Estimates for ideal, clean interfaces

At the ML-estimated r²SCAN+rVV10 level, trigonal SrSb₂O₆(101̄2) deposited on cubic SrTe(100) shows an ideal work of separation of 0.8 J/m².
At the ML-estimated r²SCAN+rVV10 level, tetragonal Fe₂B(001) deposited on trigonal MgI₂(0001) (remark: this method failed a lab check: work of separation) shows an ideal work of separation of 0.25 J/m².
According to ML-estimated r²SCAN+rVV10, hexagonal PdTe(101̄0) deposited on chalcopyrite MgGeAs₂(110) (remark: this method failed a lab check: work of separation) has an ideal work of separation of 0.94 J/m².
According to ML-estimated r²SCAN+rVV10, orthorhombic Rb₂S₃(010) deposited on tetragonal CaHCl(001) has an ideal work of separation of 0.27 J/m².